| formula | symmetry | system | theory | remark | result |
|---|---|---|---|---|---|
| Ag<sub>3</sub>Sr on amorphous ZrO<sub>2</sub>, with 2 O/nm² at the interface | - | - | ML-r2SCAN | a learned potential made the glass | rigid work of separation 2.46 J/m² |
| Mg2Ga8Al | P4/mmm | (112) surface | ML-RPBE | - | OH adsorption energy (RPBE) -0.67 eV |
| U<sub>8</sub>NaK<sub>14</sub>I<sub>39</sub>Br<sub>9</sub> | Cm | - | ML-r²SCAN+U | - | effective mass (holes) 13.1 m_0 |
| Sb<sub>2</sub>Te<sub>3</sub> monolayer in contact with Ti<sub>2</sub>CCl<sub>2</sub> | - | - | ML-r²SCAN+rVV10 | - | unrelaxed W<sub>sep</sub> 0.22 J/m² |
| Al<sub>2</sub>Cu<sub>9</sub>Mg | Immm | - | ML-r²SCAN, quasi-harmonic to first order | - | r²SCAN orientation-averaged coefficient of linear thermal expansion at 300 K 15.5 ppm/°C |
| AlAcN<sub>2</sub> | P2<sub>1</sub>/c | - | ML-HSE06 | - | optical dielectric constant 5.80 |
| Fe<sub>16</sub>PtNi<sub>7</sub>S<sub>32</sub> | C2/m | - | ML-HSE06 | - | estimated VBM–CBM gap 0.00 eV |
| thortveitite-type In<sub>2</sub>Si<sub>2</sub>O<sub>7</sub>(010) with a tetragonal Cu<sub>2</sub>CdSiTe<sub>4</sub>(001) overlayer | - | - | ML-r²SCAN+rVV10 with HSE06 band edges | - | ΔE<sub>v</sub> (Cu<sub>2</sub>CdSiTe<sub>4</sub> relative to In<sub>2</sub>Si<sub>2</sub>O<sub>7</sub>) 2.74 eV |